Calculated results with some random noise added

[approximate HSE06] beta-Ga2O3 (C2/m), Ca on Ga's site next to N on O's site (remark: Ca_Ga–N_O(+1) has rearranged away from the named sites; the host may rearrange around Ca_Ga–N_O(+1)): transition level above valence band (+3/+1) = 0.88 eV
[approximate HSE06] h-BN (P63/mmc, No. 194), N-on-B antisite complexed with a N-on-B antisite (remark: the host may rearrange around N_B–N_B(-1)): transition level above valence band (0/-1) = 5.02 eV
[approximate HSE06] monoclinic HfO2, N-for-O substitution complexed with a Si-for-Hf substitution: transition level above valence band (+2/-1) = 2.45 eV
[approximate HSE06] zinc blende InP (F-43m, No. 216), interstitial C diffusion, neutral, unpaired electrons: 2 (remark: If the spin changes on the way, to 0 unpaired electrons, the barrier in r2SCAN could be as low as 1.05 eV; If the spin changes on the way, to 0 unpaired electrons, the barrier in HSE06 could be as low as 1.12 eV): migration barrier (in all three dimensions) = 1.34 eV
[approximate r2SCAN] tetragonal ZrO2 (P42/nmc, No. 137), interstitial N diffusion, +3 charge state (remark: The lowest form's or the saddle's largest moves, in the smaller cell and then in HSE06, add up to over 0.8 Å, so HSE06's value is less sure): migration barrier (in all three dimensions) = 0.84 eV
[approximate HSE06] sapphire (Al2O3), Ga-for-Al substitution complexed with an Al vacancy defect (remark: Ga_Al–v_Al can rearrange into a lower defect; v_Al can rearrange into a lower defect): binding energy (positive if they attract) (between neutral defects) = 0.33 eV
[approximate HSE06] 4H-SiC, O interstitial defect complexed with an O interstitial defect: transition level above valence band (0/-2) = 2.21 eV
[approximate HSE06] SrTiO3 (I4/mcm), Ag migration by the interstitial mechanism, tetragonal, charge +1: migration barrier (in all three dimensions) = 1.31 eV
[approximate HSE06] bixbyite In2O3 (Ia-3), N on O's site next to a vacancy of In: transition level below conduction band (+4/+2) = 1.84 eV
[approximate HSE06] monoclinic InGaZnO4 (P2/m, No. 10), Li-for-Zn substitution complexed with a Si-for-Ga substitution, long-range-ordered alloy: binding energy (positive if they attract) (Li_Zn(0) + Si_Ga(+1) → Li_Zn–Si_Ga(+1)) = -0.15 eV
[approximate HSE06] alpha-quartz SiO2 (P3221), interstitial O next to interstitial O: binding energy (positive if they attract) (O_i(0) + O_i(+1) → O_i–O_i(+1)) = 1.62 eV
[approximate HSE06] zinc blende GaSb (F-43m, No. 216), interstitial Pd diffusion, neutral: migration barrier (in all three dimensions) = 0.24 eV
[approximate HSE06] α-GaN, As-for-N substitution complexed with the Ga self-interstitial: transition level above valence band (+3/+1) = 1.51 eV
[approximate HSE06] zincite (ZnO), Li-for-Zn substitution complexed with a N-for-O substitution (remark: at or just beyond a band edge in HSE06): transition level above valence band (-1/-2) = 2.35 eV
[approximate HSE06] cubic CaF2 (Fm-3m, No. 225), Na-for-Ca substitution complexed with a H interstitial defect: binding energy (positive if they attract) (Fermi level at the host's own trapped hole's level) = 0.17 eV
[approximate HSE06] bromellite (BeO), H interstitial defect complexed with a H interstitial defect: binding energy (positive if they attract) (H_i(+1) + H_i(+1) → H_i–H_i(+2)) = -0.61 eV
[approximate HSE06] diamond-cubic Ge (Fd-3m, No. 227), Al on a lattice site complexed with S on a lattice site: binding energy (positive if they attract) (Fermi level at mid-gap) = 0.92 eV
[approximate HSE06] HfZrO4 (Pc), F on O's site next to Sc on Hf's site, an ordered alloy: transition level above valence band (-1/-2) = 5.32 eV
[approximate r2SCAN] GaAs (F-43m), Zn migration by the interstitial mechanism, zinc-blende, charge 0: migration barrier (in all three dimensions) = 0.85 eV
[approximate r2SCAN] bcc Mo (Im-3m, No. 229), Pt–vacancy pair moving on the Mo sublattice: migration barrier (in all three dimensions) = 1.52 eV
[approximate HSE06] wurtzite AlN (P63mc, No. 186), H interstitial defect complexed with a H interstitial defect: binding energy (positive if they attract) (Fermi level at mid-gap) = 0.19 eV
[approximate HSE06] cubic Y2O3 (Ia-3), Si on Y's site next to Zr on Y's site: binding energy (positive if they attract) (Si_Y(-1) + Zr_Y(-1) → Si_Y–Zr_Y(-2)) = 0.83 eV
[approximate HSE06] 2H-WSe2 (P63/mmc, No. 194), Cl-for-Se substitution complexed with a Mo-for-W substitution: transition level below conduction band (+1/0) = 1.5 eV
[approximate r2SCAN] SnO (P4/nmm), Si migration by the interstitial mechanism, tetragonal, charge +2 (remark: r2SCAN's barrier changed by +0.76 eV from the smaller supercell to the larger, so it may not be converged in the cell's size; The r2SCAN search in 216 sites also met a path whose top is at only about 1.3 eV): migration barrier (within the (0 0 1) plane) = 1.92 eV
[approximate r2SCAN] Y3Al5O12 (Ia-3d), Mo migration by the interstitial mechanism, garnet, charge +3, unpaired electrons: 3: migration barrier (in all three dimensions) = 1.73 eV
[approximate HSE06] β-Si3N4, B-for-Si substitution complexed with a N vacancy defect: transition level above valence band (+2/0) = 1.83 eV
[approximate HSE06] hexagonal GeO2, Al-for-Ge substitution complexed with a Si-for-Ge substitution: transition level above valence band (0/-1) = 1.73 eV
[approximate HSE06] rhombohedral perovskite LaAlO3, Ca-for-La substitution complexed with an Al vacancy defect (remark: the host may rearrange around Ca_La–v_Al(0)): transition level above valence band (0/-4) = 1.65 eV
[approximate HSE06] Si-I, P on a lattice site complexed with an O interstitial defect: binding energy (positive if they attract) (P_Si(+1) + O_i(0) → P_Si–O_i(+1)) = 0.33 eV
[approximate HSE06] hexagonal La2O3, N-for-O substitution complexed with an O vacancy defect (remark: a level of N_O–v_O may be missing): binding energy (positive if they attract) (between neutral defects) = 2.24 eV
[approximate HSE06] zinc blende GaP, H interstitial defect: transition level above valence band (+1/-1) = 0.96 eV